Machine-learning estimates, not calculations

ML-estimated HSE06 predicts that P on Hf's site next to a vacancy of O in monoclinic HfO2 (remark: shallow levels aren't counted) has a distance of the -3/-4 level below the conduction band of 0.34 eV.
surrogate HSE06 gives Be on the In site paired with a Fe_i interstitial in bixbyite In2O3 (remark: shallow levels aren't counted) a transition level below conduction band (+3/+2) of 2.05 eV.